{"formula": "Ba₁₈Al₆Ni₃RuRh₂", "sg": "P4/mmm", "xc": "ML-r2SCAN meta-GGA", "Fermi velocity v_F (rms) [×10⁵ m/s]": 2.14}
{"formula": "Ca2RhNbO6", "sg": "Fm-3m", "case": "at 300 K", "xc": "ML-r2SCAN meta-GGA", "Wigner coherence term as a percentage of total κ_L": 11.5}
{"formula": "CsUO₃Cl", "sg": "Cmmm", "xc": "ML-r²SCAN+rVV10 shifted to the HSE06 gap", "estimated offset of the absorption onset above the band gap [eV]": 0.205}
{"formula": "Tb₃InO₆", "sg": "Cmc2₁", "xc": "ML-r2SCAN meta-GGA", "largest effective e_31 of a substrate-clamped film [C/m²]": 0.87}
{"formula": "FeP4", "sg": "P21/c", "case": "Ge on P's site, in the growth that favours it most", "xc": "ML-r²SCAN with HSE06 band edges", "remark": "further charges may be stable", "defect formation energy at the valence band maximum (q = 0) [eV]": 1.11}
{"formula": "Li₂Se (lithium selenide)", "sg": "Fm3̄m", "xc": "ML-r²SCAN shifted to the HSE06 gap", "ideal solar conversion efficiency of a 0.5 micron thick PV cell without phonon-assisted absorption [%]": 0.0}
{"formula": "Sr2TeO2N2", "sg": "C2/m", "xc": "ML-r2SCAN meta-GGA", "cohesive energy E_c [eV atom⁻¹]": 4.47}
{"formula": "Cs₂Zn₃O₄", "sg": "Ibam", "xc": "ML-r2SCAN meta-GGA", "shear sound velocity [km/s]": 2.17}
{"formula": "CsRbSe", "sg": "P4/nmm", "xc": "ML-r²SCAN + SOC", "spin-orbit-induced spin splitting in the conduction band [meV]": 0.0}
{"formula": "SrPbO₂", "sg": "P2₁/c", "xc": "ML-r²SCAN shifted to the HSE06 gap", "refractive index in the long-wavelength limit": 2.20}
{"formula": "ScGa₂N₃", "sg": "R3m", "xc": "ML-r2SCAN meta-GGA", "conduction-band effective mass parallel to the ab plane [m_e]": 0.266}
{"formula": "Lu₂Ir₂B", "sg": "Cmmm", "xc": "ML-r2SCAN meta-GGA", "R at λ = 450 nm [%]": 44.5}